Provenance: each value below was estimated by a machine-learned model emulating the named method, and none was calculated or measured. Some random noise has been added.

For a complex of B substituting for Ge and Ta substituting for Ge at nearest-neighbour separation in SiGe, ordered as zinc blende (the real alloy is random), we find the ML-estimated HSE06 defect-pair binding energy (all species neutral, positive for attraction) to be about 1.1 eV.
For the Au_i defect and Be on the Si sublattice side by side in SiGe, ordered as zinc blende (the real alloy is random), the ML-estimated HSE06 defect-pair binding energy (all species neutral, positive for attraction) is 1.3 eV.
Modelling the complex formed when the O interstitial joins a vacancy with two N on neighbouring lattice sites in Ge (remark: all defects neutral) with ML-estimated HSE06, one finds that the stepwise interstitial binding energy is 2.05 eV.
Going by ML-estimated HSE06, the pairwise binding energy for the Pd_Si substitutional defect and Ag occupying one Si site side by side in SiGe (remark: all defects neutral) should be 0.2 eV.
In this work, the pair binding energy for C occupying one Ge site immediately neighbouring interstitial Hf in SiGe, ordered as zinc blende (the real alloy is random) (remark: all defects neutral) at the ML-estimated HSE06 level is 0.54 eV.
Next is a single N interstitial adjacent to Bi substituting for Ge in SiGe (F-43m), where ML-estimated HSE06 puts the neutral-state binding energy at about 0.9 eV.
If you need the neutral-state binding energy for the first-neighbour pair formed by Bi substituting for Ge and a substitutional Te atom in germanium, ML-estimated HSE06 gives about 0.70 eV.
At the ML-estimated HSE06 level, the binding energy (separated minus paired, all defects neutral) for a complex of the Li_Ge substitutional defect and substitutional Pt on the Si site at nearest-neighbour separation in SiGe (F-43m) is about 2.1 eV.
Applied to one Ta atom in an interstitial position adjacent to a single Li atom replacing Si in Si, ML-estimated HSE06 gives the pair stabilization energy (energy saved by combining two neutral defects into a neutral complex) as about 2.8 eV.
We report the ML-estimated HSE06 defect-defect binding energy for a pair of adjacent defects in SiGe, ordered as zinc blende (the real alloy is random) comprising an extra Au atom between lattice sites and the As-on-Ge substitution (remark: all defects neutral) as 1.11 eV.
ML-estimated HSE06 predicts the binding energy (energy released when two neutral defects form a neutral pair) for the nearest-neighbour pair of Cu occupying one Si site and the B interstitial in SiGe to be 2.04 eV.
For reference, the ML-estimated HSE06 stepwise interstitial binding energy for a vacancy decorated with three Ge on adjacent substitutional sites in Si (Fd-3m) after capturing a single vanadium interstitial (remark: all defects neutral) is 2.6 eV.
Density functional theory with ML-estimated HSE06 puts the pairing energy (isolated neutral defects minus neutral pair, positive if bound) for the Se-on-Si substitution immediately neighbouring the O_Ge substitutional defect in SiGe (F-43m) at 1.7 eV.
ML-estimated HSE06 incremental binding energy (separate cluster and interstitial minus the combined complex, all neutral) for the Au interstitial trapped by a complex of one vacancy and three Mg on adjoining lattice sites in Si (Fd-3m): 3.73 eV.
